Estimates for ideal, clean interfaces

HfW2 (111)/Li3Sb (110); ML-r2SCAN+rVV10 (remark: this method failed a lab check: work of separation); interfacial work of separation 2.29 J/m²
NbIr (110)/cubic TaN (100); ML-r2SCAN+rVV10; interfacial work of separation 3.67 J/m²
Ba4Sb2O (001)/TcP3 (100); ML-r2SCAN+rVV10; interfacial work of separation 0.74 J/m²
P-3m1 TiSe2(0001) on P42/mnm MgTa2O6(100); ML-r2SCAN+rVV10 (remark: this method failed a lab check: work of separation); interfacial work of separation 0.26 J/m²
GaGeTe (0001)/RbHoO2 (10-14); ML-r2SCAN+rVV10; interfacial work of separation 0.31 J/m²
Fd-3m LaRu2(100) on Fd-3m ZrW2(100); ML-r2SCAN+rVV10; interfacial work of separation 5.49 J/m²
Pd2B (110)/KMgH3 (110); ML-r2SCAN+rVV10 (remark: this method failed a lab check: work of separation); interfacial work of separation 1.44 J/m²
Hf (0001)/Pt-terminated PtCoO2 (0001) (delafossite structure) interface; ML-r2SCAN+rVV10 (remark: this method has passed no lab check, and failed one on pairs that react); interfacial work of separation 7.19 J/m²
LaPb3 (100)/FeSi (100); ML-r2SCAN+rVV10 (remark: this method failed a lab check: work of separation); interfacial work of separation 2.3 J/m²
P4/mmm FePt(100) on Pnma Co2Si(001); ML-r2SCAN+rVV10; interfacial work of separation 5.2 J/m²
Ti2AlC (0001)/BeO (0001)A; ML-r2SCAN+rVV10 (remark: this method failed a lab check: work of separation); interfacial work of separation 3.14 J/m²
Ir (001)/N-terminated TaN (11−21) (ε-TaN structure) interface; ML-r2SCAN+rVV10 (remark: this method has passed no lab check, and failed one on pairs that react); interfacial work of separation 4.13 J/m²
YGe3 (010)/Pd2B (010); ML-r2SCAN+rVV10; interfacial work of separation 2.92 J/m²
Ta2C (0001)/GdTaO4 (010); ML-r2SCAN+rVV10 (remark: this method failed a lab check: work of separation); interfacial work of separation 1.83 J/m²
WSi2 (001)/BeSe (110); ML-r2SCAN+rVV10 (remark: this method failed a lab check: work of separation); interfacial work of separation 0.77 J/m²
CuZn (110)/NaTaO3 (001) (orthorhombic perovskite structure) interface; ML-r2SCAN+rVV10 (remark: this method failed a lab check: a work of adhesion's change between two substrates); interfacial work of separation 0.78 J/m²